| crystal | space group | method | average electron effective mass [m0] |
|---|---|---|---|
| monoclinic YRuO4 | P21/c | ML-r2SCAN | 1.9 |
| LiGe3CN3 | Cmc21 | ML-r2SCAN | 0.3 |
| tetragonal AgAl5Se8 | P-42m | ML-r2SCAN | 0.3 |
| orthorhombic AgCo2O4 | Pmmn | ML-r2SCAN+U | 2.0 |
| Fr4Mn3Cl10 | I4/mmm | ML-r2SCAN+U+rVV10 | 0.7 |
| monoclinic SrY2Te4 | P2/m | ML-r2SCAN | 0.4 |
| triclinic C15H23ZnSi | P-1 | ML-r2SCAN+rVV10 | 5 |
| orthorhombic ordered Ba0.75Ca0.25O | Cmmm | ML-r2SCAN | 0.6 |
| monoclinic LiLuW2O8 | P2/c | ML-r2SCAN | 5 |
| Cs2Te | I-42d | ML-r2SCAN+rVV10 | 0.3 |
| orthorhombic SrLa2O4 | Cmcm | ML-r2SCAN+rVV10 | 0.8 |
| triclinic C21H15TaO8 | P1 | ML-r2SCAN+rVV10 | 9 |
| monoclinic AgRb2TlBr4 | P2/m | ML-r2SCAN+rVV10 | 0.5 |
| orthorhombic Bi2TeSI2 | Ima2 | ML-r2SCAN+rVV10 | 0.3 |
| Ba6Li2H5PdO10 | I4mm | ML-r2SCAN | 6 |
| orthorhombic K2LiAsO4 | Pbca | ML-r2SCAN+U | 0.5 |
| La3BeInO7 | P63 | ML-r2SCAN | 0.8 |
| tetragonal RbCsNa2Li12Si4O16 | I4/m | ML-r2SCAN | 0.5 |
| hexagonal Ca6Mg2P2O13 | P-62m | ML-r2SCAN | 0.6 |
| cubic Ba8Te7Mo6S7 | Fm-3m | ML-r2SCAN | 2.0 |
| rhombohedral K3Tl5Br8 | R-3m | ML-r2SCAN+rVV10 | 0.5 |
| tetragonal Sr8As5H | I-4 | ML-r2SCAN+rVV10 | 1.6 |
| Cs2KRbY2Tl2Cl12 | R3 | ML-r2SCAN+rVV10 | 2.2 |
| tetragonal LiCuCoF6 | P42nm | ML-r2SCAN+U | 13 |
| hexagonal InSeF | P-6m2 | ML-r2SCAN | 0.18 |
| rhombohedral FrScS2 | R-3m | ML-r2SCAN+rVV10 | 0.6 |
| orthorhombic KMo2O5 | Pnma | ML-HSE06 with spin-orbit coupling where it matters, over all directions | 3 |
| Sr2YCu2GaO7 | Ima2 | ML-r2SCAN | 1.0 |
| AlSn14Mo7NO53 | Ibam | ML-r2SCAN+rVV10 | 2.2 |
| triclinic Zn2In2Al3SbN8 | P1 | ML-r2SCAN+rVV10 | 0.22 |
| orthorhombic ScFeCuBr4Cl3 | Imm2 | ML-r2SCAN+U+rVV10 | 11 |
| monoclinic ordered Mg0.75Cd0.25O | Cm | ML-r2SCAN | 0.3 |